Estimates, from a fitted model

Table. ML-estimated band-gap energy [electron volts].
Cs0.5K1.5TiGe3O9 is 3.79
Cs2Cd0.2Hg5.8S7 is 1.64
Zn2CdS3 is 3.08
Zn0.986Te0.755Sb0.2512In0.0078 is 1.60
Ag2Ca3(TeO3)4 is 3.61
Pd3PS4Cl is 1.95
Zn0.3Cd0.7S is 2.68
Tl0.8Ag1.2CoPb3S8 is 0.97